Throughout this document, values are a machine-learned model's estimates of what the named functional would produce, not calculations or measurements. Some random noise has been added.

The estimated r²SCAN functional places the bulk-to-interface segregation energy for a single indium atom replacing Si at an interface site in the Cr/Si (111) stack (remark: an idealized interface) at -1.34 eV.
Our estimated HSE06 estimate of the interstitial-to-cluster binding energy for the defect in germanium made by adding interstitial ruthenium to a dopant-vacancy complex of composition SnV (remark: all defects neutral) is about 3.4 eV.
Estimated r²SCAN+rVV10 puts the relaxed work of adhesion for Pd (111)/polar orthorhombic hafnia-structured ZrO₂ (110) with zirconium at a dose of 8.1e14 cm^-2 between film and substrate (remark: this method failed a lab check: a work of adhesion's change between two substrates) at about 1.8 J/m2.
In the estimated r²SCAN description of the sodium interstitial located at the Ge (100)/Sb boundary (remark: an idealized interface), the dopant segregation energy (positive if the dopant prefers the semiconductor interior to every interface site) is -2.5 eV.
Using estimated HSE06, we find that the incremental binding energy (separate cluster and interstitial minus the combined complex, all neutral) for interstitial hydrogen attached to a single NV defect in diamond cubic Si (Fd-3m) is 2.5 eV.
